vanadium oxide (V2O5) in Fdd2, no. 43 was studied in ML-r2SCAN+rVV10, where its ΔE_f equals -2.45 eV atom⁻¹.

the La(001)/Ti-terminated tetragonal perovskite-structured PbTiO3(100) interface was studied in ML-r2SCAN+rVV10 with HSE06 band edges, where its n-type Schottky barrier height equals 0.22 eV.

Within ML-r2SCAN+rVV10, non-crystalline Mg27.8Si10.3Sr6.7O55.2 (remark: a learned potential made the glass) is found to have a mass density of 3.22 g cm⁻³.

Within ML-r2SCAN meta-GGA, the Al host with F solute at T = 700 K is found to have a Gibbs energy of GB segregation of -0.74 eV.